Machine-learning estimates, not calculations

{"formula": "strontium fluoride (111) [Fm-3m] grown on BaHfN2(001) [P4/nmm]", "xc": "surrogate r2SCAN+rVV10", "work of separation [J/m²]": 0.4}
{"formula": "Ta2Se(001) [P4/nmm] grown on nickel monosilicide (001) [Pnma]", "xc": "surrogate r2SCAN+rVV10", "work of separation [J/m²]": 0.93}
{"formula": "Pt2Ge3(100) [Pnma] grown on Mn2Au(103) [I4/mmm]", "xc": "surrogate r2SCAN+rVV10", "work of separation [J/m²]": 2.49}
{"formula": "P63/mmc Tc(10-10) on Fm-3m NdTe(100)", "xc": "surrogate r2SCAN+rVV10", "work of separation [J/m²]": 2.48}